| Compound | Functional | Remark | Electron barrier from the first layer into the second [eV] |
|---|---|---|---|
| AlN–In₀.₂₅Al₀.₃₁₂₅Ga₀.₄₃₇₅N heterointerface on a (0001) GaN substrate | ML-HSE06 + SOC | this method failed a lab check | -1.58 |
| In₀.₁₂₅Al₀.₈₇₅As–Zn₀.₇₅Cd₀.₂₅S₀.₆₂₅Se₀.₃₇₅ heterointerface on a (001) In₀.₁₂₅Al₀.₈₇₅As substrate | ML-HSE06 + SOC | this method failed a lab check | -0.41 |
| In₀.₁₈₇₅Al₀.₀₆₂₅Ga₀.₇₅As–AlP heterointerface on a (001) InP substrate | ML-HSE06 + SOC | this method failed a lab check | 0.09 |
| In₀.₀₆₂₅Al₀.₉₃₇₅P₀.₉₃₇₅Sb₀.₀₆₂₅–Al₀.₁₂₅Ga₀.₈₇₅As₀.₂₅P₀.₇₅ heterointerface on a (001) AlAs₀.₈₇₅P₀.₁₂₅ substrate | ML-HSE06 + SOC | this method failed a lab check | 0.36 |
| Hg₀.₃₁₂₅Zn₀.₃₇₅Cd₀.₃₁₂₅Se–InAs₀.₁₈₇₅P₀.₈₁₂₅ heterointerface on a (001) GaAs substrate | ML-HSE06 + SOC | this method failed a lab check | 0.49 |
| In0.1875Al0.0625Ga0.75As/In0.9375Al0.0625As on GaAs0.75Sb0.25(001) | ML-HSE06 + SOC | this method failed a lab check | -0.32 |
| GaSb–Al₀.₆₂₅Ga₀.₃₇₅Sb heterointerface on a (001) InAs substrate | ML-HSE06 + SOC | this method failed a lab check | 0.38 |
| In0.125Ga0.875As/Ge on GaAs(001) | ML-HSE06 + SOC | this method failed a lab check | 0.14 |